{"formula": "a-Ta15.8Y10.6Si10.3O38N25.3", "xc": "an ML model of a learned potential", "specific mass [g/cm3]": 6.09}
{"formula": "amorphous Si96Al4 oxide", "xc": "an ML model of a learned potential", "specific mass [g/cm3]": 2.18}
{"formula": "a-Al26.9Si13.3O45.4N14.3", "xc": "an ML model of a learned potential", "specific mass [g/cm3]": 2.83}
{"formula": "amorphous Ge18Si13Te69", "xc": "an ML model of a learned potential", "specific mass [g/cm3]": 4.89}